According to ML-HSE06 with spin–orbit coupling, the interface of GaAs1−xSbx (x = 0.75) with InxGa1−xAs (x = 0.875), strained to InP (001) (remark: this method failed a lab check) has a conduction-band offset (In0.875Ga0.125As minus GaAs0.25Sb0.75) of -0.78 eV.

At the ML-DFT-r2SCAN level, Y3ThBi3Sb (Cmcm) shows an elastic shear modulus of 36.5 GPa.

At the ML-HSE06 with spin–orbit coupling level, the interface of Al0.4375Ga0.5625As0.6875P0.3125 with In0.3125Ga0.6875As0.75P0.25, strained to AlAs (110) (remark: this method failed a lab check) shows a valence-band offset (Al0.4375Ga0.5625As0.6875P0.3125 minus In0.3125Ga0.6875As0.75P0.25) of -0.34 eV.

At the ML-r2SCAN+rVV10 level, Im-3m Nb(110) on Fm-3m TaN(100) (remark: this method failed a lab check) shows a work per unit area to separate the interface into two free surfaces of 3.59 J/m².

At the ML-DFT-r2SCAN level, Au dissolved in Al at 500 K shows a ΔG_seg (bulk → GB) of -0.45 eV.

According to ML-r2SCAN+rVV10 with HSE06 band edges, aluminum antimonide (110) contacted by NbIr3(100), fit 2 (remark: this method failed a lab check) has an n-type SBH of 0.95 eV.

According to ML-DFT-r2SCAN, the amorphous zirconia/Hf3Fe interface (remark: a learned potential made the glass) has a work of adhesion W_ad for rigid separation of 4.15 J/m².

According to ML-DFT-PBEsol, YRu4Al8 (I4/mmm) has a bulk resistivity at room temperature of 26.4 micro-ohm cm.

According to ML-DFT-HSE06, ordered BiOI0.5Br0.5 (P4mm) has an estimated energy band gap of 2.36 eV.

According to ML-HSE06 with spin–orbit coupling, the interface of HgxMg1−xSe (x = 0.0625) with InxAl1−xAs (x = 0.8125), strained to GaAs (001) (remark: this method failed a lab check) has a conduction-band offset (In0.8125Al0.1875As minus Hg0.0625Mg0.9375Se) of -0.54 eV.

At the ML-r2SCAN+rVV10 with HSE06 band edges level, 1L-ZrNCl contacted by vanadium nitride (100) (remark: this method failed a lab check) shows an n-type SBH of 0.09 eV.

According to ML-DFT-r2SCAN, iridium dissolved at low concentration in fcc indium metal has an enthalpy of solution from the pure element of 0.55 eV.

According to ML-r2SCAN+rVV10 with HSE06 band edges, the barium sulfate (001)–gold(111) interface has an n-type SBH of 4.95 eV.

According to ML-DFT-r2SCAN, Zr4Zn2O (Pbam) has an estimated energy band gap of 0.00 eV.

At the ML-r2SCAN with HSE06's shift level, non-crystalline Al0.67Ti0.2La0.13O1.6 (remark: a learned potential made the glass; this method failed a lab check) shows an estimated optical gap E_opt from Tauc extrapolation of 4.53 eV.

According to ML-r2SCAN+rVV10, NbV3In10Te20 (Pmma) has a B_0 of 36.9 GPa.

According to ML-r2SCAN+D4, TlGeCl3 (C2/c) has a κ_L (avg., isotopically pure, 300 K, r2SCAN-BTE) of 0.38 W/m·K.

According to ML-DFT-r2SCAN, infinite-layer barium cuprate (evaluated at temperature T = 300 K) has a lattice thermal conductivity κ_pure of isotopically pure material of 6.6 W/m·K.

According to ML-DFT-HSE06, a substitutional carbon impurity at the oxygen site (CO) in calcium titanium oxide (C2/c) (remark: further charges may be stable) has an ε(+1/0) − E_v of 3.39 eV.

According to ML-HSE06 with spin–orbit coupling, the interface of InxGa1−xP (x = 0.9375) with In0.125Ga0.875As0.125Sb0.875, strained to GaSb (110) (remark: this method failed a lab check) has a conduction-band offset (In0.125Ga0.875As0.125Sb0.875 minus In0.9375Ga0.0625P) of 0.47 eV.

At the ML-r2SCAN with HSE06 band edges level, an YPb2/silicon(001) Schottky contact, with segregated Bi (remark: this method failed a lab check) shows an n-type SBH of 0.15 eV.

At the ML-DFT-r2SCAN level, Ti5ZnB8 (R-3m) shows an estimated energy band gap of 0.00 eV.

According to ML-r2SCAN+U, NaMn(SO4)Cl (Imma) has an estimated energy band gap of 4.69 eV.

At the ML-DFT-r2SCAN level, the niobium–barium anti-site defect pair in Nb3Ba2 (P4/mbm) (charge: 0) shows a defect formation energy E_form of a closely spaced antisite pair of 2.62 eV.

At the ML-DFT-r2SCAN level, ScSbO4 (Cmcm) (evaluated at temperature T = 300 K) shows a lattice thermal conductivity κ_pure of isotopically pure material of 20.6 W/m·K.

At the ML-r2SCAN+rVV10 level, FeCoAs2 (P4/nmm) shows an enthalpy of formation of -0.07 eV/atom.

At the ML-r2SCAN+rVV10 level, Ce2PaO6 (I4/mmm) shows an elastic shear modulus of 86 GPa.

At the ML-DFT-HSE06 level, a substitutional chromium impurity at the tin site (CrSn) in ordered BeSn0.5Si0.5As2 (I-4) (remark: further charges may be stable) shows an ε(0/-1) − E_v of 0.45 eV.

At the ML-r2SCAN+U level, BaNiCo2F8 (P-1) shows a B_0 of 58 GPa.

According to ML-DFT-r2SCAN, iridium dissolved at low concentration in elemental tin (I4_1/amd) has an enthalpy of solution from the pure element of 0.24 eV.

At the ML-DFT-HSE06 level, Sr2SnGe2 (R3) shows an estimated energy band gap of 0.23 eV.

According to an ML model of a learned potential, amorphous As36Ti34La23Mg7 oxide has a mass density of 4.65 g/cc.